However they are worded, all statements below give machine-learned estimates of the named method's results, not calculations or measurements. Some random noise has been added.

For a system consisting of CdTe (F-43m) containing an interstitial Ta atom and substitutional Bi on the Cd site as nearest neighbours (remark: all defects neutral), the ML-HSE06 defect-pair binding energy is about 2.0 eV.
Note that the ML-r2SCAN relaxed interfacial work of separation for Pt(111) bonded to Al2SiO5(001) (andalusite structure) with 11.4 atoms/nm² of F in between (remark: not checked against measurements) is 1.0 J/m².
When the complex formed when one Al atom in an interstitial position joins a vacancy with one Sn on neighbouring lattice sites in germanium is treated with ML-HSE06, the incremental binding energy (separate cluster and interstitial minus the combined complex, all neutral) is about 4.9 eV.
In this work, the relaxed adhesion energy (work per area to split the interface, minimized over which surface keeps the impurity) for Sn(100) bonded to zircon-type ZrSiO4(101) with B at 0.80 monolayer coverage in between (remark: not checked against measurements) at the ML-r2SCAN level is 0.6 J/m2.
The short answer is that the ML-HSE06 binding energy (neutral pair relative to its separate neutral parts, positive if bound) for C at a site normally held by O next to substitutional Ru on the Y site in Y2O3 (Ia-3) is about 3.2 eV.
For the Ru(0001)/OsO2(110) (rutile structure) junction incorporating N at an areal density of 5.0 nm^-2 (remark: this method has passed no lab check, and failed one on pairs that react), we find the ML-r2SCAN+rVV10 interfacial work of separation (both surfaces relaxed, impurity retained by the one that binds it more strongly) to be 2.4 J/m².
The best-site segregation energy (interface minus semiconductor interior) for a single In atom replacing Si in the interfacial region of NbS/Si(001) (remark: an idealized interface), according to ML-r2SCAN, is -2.4 eV.
ML-HSE06 predicts the defect-pair binding energy for the Si-on-O substitution directly beside a single S atom replacing O in anatase TiO2 (remark: all defects neutral) to be about -0.14 eV.
If you need the defect-defect binding energy for the nearest-neighbour configuration of substitutional Cu on the Si site and Na at an interstitial site in silicon (remark: all defects neutral), ML-HSE06 gives 1.34 eV.
Within ML-HSE06, the binding energy for the Cr interstitial immediately neighbouring the B_i defect in GeO2 (P3121) (remark: all defects neutral) comes to 1.7 eV.
For one As atom in place of a host Si atom at the interface that Si(001) forms with CuTe (relaxed from COD 1526237) (remark: an idealized interface), ML-r2SCAN gives the interface segregation energy (referenced to the dopant inside the semiconductor, negative if the best interface site attracts it) as -0.6 eV.
Next is WO3(010) (monoclinic tungsten trioxide structure) coated with Rh(111), with 5.4 Zr atoms per square nanometre at the boundary (remark: this method failed a lab check: a work of adhesion's change between two substrates), where ML-r2SCAN+rVV10 puts the relaxed adhesion energy (work per area to split the interface, minimized over which surface keeps the impurity) at about 2.8 J/m2.
Here the interfacial work of separation (both surfaces relaxed, impurity retained by the one that binds it more strongly) for Au(001)/C-ended tungsten carbide-type WC(0001) with O at a coverage of 0.82 ML between film and substrate (remark: not checked against measurements) is given by ML-r2SCAN as 0.3 J/m2.
The ML-r2SCAN data give the relaxed work of separation (impurity left on the energetically preferred surface) for Cd(0001)/HfO2(110) (polar orthorhombic hafnia structure) with 0.75 ML of F between film and substrate (remark: not checked against measurements) as 1.97 J/m².
The interfacial segregation energy for the Ta_i defect sitting between the VSi2 film and the Si(110) surface (remark: an idealized interface), according to ML-r2SCAN, is -1.8 eV.
The relaxed work of adhesion that ML-r2SCAN assigns to Co(0001) in contact with In2O3(01-12) (corundum structure) across an interface containing O at 14.2 atoms per nm² (remark: not checked against measurements) is 0.1 J/m2.
[ML-r2SCAN] The work of separation (relaxed, with the impurity staying on whichever surface gives the lower energy) for a layer of Ta(110) on a substrate of ZrN(001) (rock salt structure) with 6.7 H atoms per square nanometre sandwiched between them (remark: not checked against measurements) is 1.96 J/m².
We consider the Ir(111)/fluorite-type SrF2(110) interface after the addition of B at 4.3 atoms per nm² (remark: this method failed a lab check: a work of adhesion's change between two substrates), for which the ML-r2SCAN+rVV10 relaxed separation work is about 1.30 J/m².
